Surrogate-model predictions for materials that may not exist (not first-principles results)

crystal	space group	system	theory	remark	result
Mn2(NH2)F3	P21	-	ML-HSE06	-	predicted band gap E$_{g}$ 3.8 eV
K2In2BiAl	P4mm	-	ML-r²SCAN+rVV10	-	shear modulus 12 GPa
Hf$_{2}$Sn	P$\bar{4}$	-	ML-PBEsol	-	shear modulus 54 GPa
amorphous Co70Ti22Zr8 oxide	-	-	ML-r²SCAN+rVV10	a learned potential made the glass	Young's modulus 115 GPa
amorphous Sb$_{10}$Te$_{52}$Se$_{38}$	-	-	ML-r²SCAN+rVV10	a learned potential made the glass	Young's modulus 18 GPa
PdTe$_{2}$/1L-ZrS$_{2}$ junction	-	-	ML-r²SCAN+rVV10 with HSE06 band edges	this method failed a lab check	electron Schottky barrier 0.3 eV
crystalline Sc on amorphous ZrO2	-	-	ML-r2SCAN	a learned potential made the glass	work of separation W$_{sep}$ without relaxation 5.2 J/m^2
La$_{2}$Al$_{2}$GeS$_{8}$	Cmc2$_{1}$	T = 300 K	ML-r2SCAN	-	lattice thermal conductivity without isotope scattering 1.8 W/m-K
Zr$_{12}$CoSi$_{4}$As$_{2}$N$_{8}$	Cmcm	-	ML-r2SCAN	-	compression modulus 191 GPa
In$_{0.8125}$Al$_{0.125}$Ga$_{0.0625}$As–In$_{0.25}$Al$_{0.75}$As$_{0.1875}$Sb$_{0.8125}$ heterointerface on In$_{0.8125}$Al$_{0.1875}$As(001)	-	-	ML-HSE06 with spin–orbit coupling	this method failed a lab check	hole barrier from In$_{0.8125}$Al$_{0.125}$Ga$_{0.0625}$As into In$_{0.25}$Al$_{0.75}$As$_{0.1875}$Sb$_{0.8125}$ -0.4 eV
Sr$_{4}$Ca$_{2}$Er$_{3}$Nb$_{3}$O$_{18}$	Cc	-	ML-HSE06	-	electronic contribution to the dielectric constant 4.0
Ca2TiZrSb4	P2/m	-	ML-r2SCAN	-	predicted band gap E$_{g}$ 0.0 eV
La2TiFe6Ni2Ge8	P63/mmc	neutral Ge vacancy, Ge-rich	ML-r2SCAN	-	formation enthalpy 1.6 eV
In0.375Ga0.625As/Al0.125Ga0.875As0.625P0.375 on AlP0.8125Sb0.1875(001)	-	-	ML-HSE06 with spin–orbit coupling	this method failed a lab check	hole barrier from In$_{0.375}$Ga$_{0.625}$As into Al$_{0.125}$Ga$_{0.875}$As$_{0.625}$P$_{0.375}$ 0.4 eV
TiSe$_{2}$/1L-PtTe$_{2}$ junction	-	-	ML-r²SCAN+rVV10 with HSE06 band edges	this method failed a lab check	electron Schottky barrier 1.0 eV
K5RbCl6	C2/m	-	ML-HSE06	-	predicted band gap E$_{g}$ 6.6 eV